Values estimated by a neural network for possibly hypothetical materials:

When ordered Sn0.0625Si0.9375C (P2/m) is calculated with ML-DD-r2SCANH with spin-orbit coupling, the predicted band gap is 2.72 eV.
We ran ML-hybrid DFT (HSE06) on Al2Mg3O6 (P1) and found that its predicted band gap is 5.50 eV.
When BaB4C2N2 (Cc) is calculated with ML-hybrid DFT (HSE06), the predicted band gap is 1.04 eV.
We ran ML-G0W0 with spin-orbit coupling on ZnSrLiNaP2 (P3m1) and found that its predicted band gap is 1.71 eV.
We ran ML-DD-RSH-CAM with spin-orbit coupling on AlLaN2 (P2_12_12_1) and found that its predicted band gap is 3.59 eV.
When SrMnS2 (Cmcm) is calculated with ML-DD-r2SCANH with spin-orbit coupling, the predicted band gap is 3.48 eV.
When KScTeSe (C2/c) is calculated with ML-G0W0 with spin-orbit coupling, the predicted band gap is 2.02 eV.
When Rb4Ge2Se6·6H2O (P2_1/c) is calculated with ML-hybrid DFT (HSE06), the predicted band gap is 3.23 eV.
When C14H18I2N2P2 (P2_1) is calculated with ML-hybrid DFT (HSE06), the predicted band gap is 3.87 eV.
We ran ML-hybrid DFT (HSE06) on Au2Rb3Br (R3c) and found that its predicted band gap is 3.16 eV.
When Zr2GaScNaN5 (P3m1) is calculated with ML-hybrid DFT (HSE06), the predicted band gap is 1.86 eV.
When Bi2Y4S9 (P-3c1) is calculated with ML-hybrid DFT (HSE06), the predicted band gap is 2.77 eV.
When Ba4Cd4SbAs3F4 (P4mm) is calculated with ML-hybrid DFT (HSE06), the predicted band gap is 1.28 eV.
We ran ML-hybrid DFT (HSE06) on HgZnTi2N (P2_1/m) and found that its predicted band gap is 0.00 eV.
We ran ML-HSE06 with spin-orbit coupling on Ir2Ga2Se3S3 (P-1) and found that its predicted band gap is 1.73 eV.
We ran ML-hybrid DFT (HSE06) on Sn2BeCdAs4 (I-4) and found that its predicted band gap is 0.82 eV.
We ran ML-hybrid DFT (HSE06) on BiIn18Al3Mg3Te33 (I4/m) and found that its predicted band gap is 1.11 eV.
When CaBaN (P3m1) is calculated with ML-hybrid DFT (HSE06), the predicted band gap is 0.00 eV.
When Ca3As4 (Fdd2) is calculated with ML-DD-r2SCANH with spin-orbit coupling, the predicted band gap is 1.10 eV.
We ran ML-hybrid DFT (HSE06) on RbScZn7Te6S3 (P1) and found that its predicted band gap is 2.42 eV.
We ran ML-hybrid DFT (HSE06) on PtK2Te3O12 (R-3m) and found that its predicted band gap is 2.76 eV.
When C18H14N2O4Zn (C2/c) is calculated with ML-hybrid DFT (HSE06), the predicted band gap is 4.06 eV.
We ran ML-hybrid DFT (HSE06) on C5H7Cl2IO2 (P2_1/c) and found that its predicted band gap is 4.59 eV.
When SnLu7Li4Rb3O16 (R3m) is calculated with ML-hybrid DFT (HSE06), the predicted band gap is 4.51 eV.
We ran ML-HSEsol on ZnSiAs2 (I-42d) and found that its predicted band gap is 1.75 eV.
We ran ML-hybrid DFT (HSE06) on Na2CuPO4 (P21/m) and found that its predicted band gap is 3.67 eV.
We ran ML-hybrid DFT (HSE06) on Pb3O5Se (Cmc2_1) and found that its predicted band gap is 3.57 eV.
We ran ML-hybrid DFT (HSE06) on Na8TiO6 (R-3) and found that its predicted band gap is 3.97 eV.
When PtIn4TiSe10 (P2/c) is calculated with ML-hybrid DFT (HSE06), the predicted band gap is 0.86 eV.
When Ta4Nd3Sr2SbO19 (P2_1/m) is calculated with ML-hybrid DFT (HSE06) (remark: 4f levels left out), the predicted band gap is 4.71 eV.
We ran ML-hybrid DFT (HSE06) on La2SbH3 (C2/m) and found that its predicted band gap is 1.06 eV.
We ran ML-hybrid DFT (HSE06) on Th2As3S (Amm2) and found that its predicted band gap is 0.00 eV.